Surrogate-model predictions for known or invented materials.

Calculations on Ti in dilute solid solution in A15 W with ML-r2SCAN meta-GGA yield a heat of solution from its element of -0.39 eV.

Calculations on Cu in dilute solid solution in In (P63/mmc) with ML-r2SCAN meta-GGA yield a heat of solution from its element of 0.75 eV.

With ML-r2SCAN meta-GGA, we obtain for Cu in dilute solid solution in Nb (Im-3m) a heat of solution from its element of 0.46 eV.

With ML-r2SCAN meta-GGA, we obtain for Ir in dilute solid solution in Pt (Fm-3m) a heat of solution from its element of 0.07 eV.

Calculations on a dilute Ir solute in Y (P63/mmc) with ML-r2SCAN meta-GGA yield a heat of solution from its element of -0.90 eV.

With ML-r2SCAN meta-GGA, we obtain for S in dilute solid solution in fcc Al a heat of solution from its element of 0.82 eV.

With ML-r2SCAN meta-GGA, we obtain for a dilute Pd solute in Cu (Fm-3m) a heat of solution from its element of -0.33 eV.

With ML-r2SCAN meta-GGA, we obtain for Co in dilute solid solution in fcc Mg a heat of solution from its element of 0.80 eV.